formula	space group	case	functional	remark	electron affinity (EA) [eV]
SbVO4	I41/amd	(110) surface, from the bulk band edges	ML-HSE	-	4.6
rock salt magnesium oxide	-	(210) facet, from the bulk band edges	ML-r²SCAN	-	-0.2
CrHoSbO6	Pbcn	(010) surface, from the bulk band edges	ML-r²SCAN+U	4f levels left out	5.7
Ca3MoN4	Pmn21	(010) surface, from the bulk band edges	ML-HSE	-	0.1
orthorhombic scandium molybdate	-	(100) facet, from the bulk band edges	ML-HSE	-	4.2
Na₂BeSnO₄	No. 14	(102̄) facet, from the bulk band edges	ML-HSE	-	1.9
RbGa3As2S2	P-4m2	(100) surface, from the bulk band edges	ML-HSE	-	3.4
Cu₂BiO₄	No. 15	(111) facet, from the bulk band edges	ML-r²SCAN	-	5.1
Bi₂Ca(SeO₃)₄	No. 14	(001) facet, from the bulk band edges	ML-r²SCAN	-	2.4
B₇CN₂	No. 59	(121) facet, from the bulk band edges	ML-r²SCAN	-	3.8
CdMgTe₂	No. 122	(001) facet, from the bulk band edges	ML-HSE	-	4.0
CrZr(O₂)₂	No. 12	(001) facet, from the bulk band edges	ML-HSE	-	5.3